The following values are all machine-learning estimates of the named functional's results, rather than calculations or measurements. Some random noise has been added.

The pair binding energy (energy of the isolated neutral defects minus that of the neutral pair) that estimated HSE06 assigns to the first-neighbour pair formed by an extra Pt atom between lattice sites and substitutional Cr on the Si site in SiGe, ordered as zinc blende (the real alloy is random) is 1.64 eV.
Estimated HSE06 predicts the pair binding energy (neutral charge states, negative if unbound) for the first-neighbour pair formed by Te occupying one Si site and one Ta atom in an interstitial position in Si to be 0.3 eV.
Checked the estimated HSE06 pair dissociation energy (energy needed to split the neutral pair into isolated neutral defects) for the nearest-neighbour pair of Al occupying one Si site and S substituting for Ge in SiGe, ordered as zinc blende (the real alloy is random) and got 2.3 eV.
We consider Ag(001) on B-type pentoxide-type Nb2O5(111) with a sheet density of 3.0e14 O atoms per cm² where the two meet (remark: this method failed a lab check: a work of adhesion's change between two substrates), for which the estimated r2SCAN+rVV10 work of separation is 1.1 J/m².
Estimated r2SCAN+rVV10 relaxed separation work (lower of the values for leaving the impurity on the film or on the substrate) for the In(101)/SiO2(101) (α-cristobalite structure) junction incorporating F at a coverage of 1.11 ML (remark: this method failed a lab check: a work of adhesion's change between two substrates): 0.3 J/m2.
The film-substrate work of separation (including relaxation, with the impurity remaining on the surface where it is more stable) that estimated r2SCAN assigns to the Cu(111)-on-Sc-ended aluminium diboride-type ScB2(0001) interface carrying 9.1 atoms of F per square nanometre (remark: not checked against measurements) is 0.2 J/m2.
Within the estimated HSE06 approximation, the neutral-pair binding energy for Li substituting for Y and substitutional W on the Y site side by side in bixbyite Y2O3 takes the value about 3.0 eV.
The value we adopt for the estimated HSE06 binding energy (cost of moving the two defects far apart, all species neutral) of the first-neighbour pair formed by Cu on the Ge sublattice and the Bi-on-Si substitution in SiGe is 1.7 eV.
Q: What is the estimated r2SCAN+rVV10 separation energy per unit area (after relaxation, impurity kept on the side that minimizes the energy) for the Rh(111)/olivine-type BeAl2O4(100) junction incorporating H at a coverage of 0.27 ML (remark: this method failed a lab check: a work of adhesion's change between two substrates)? A: 1.6 J/m².
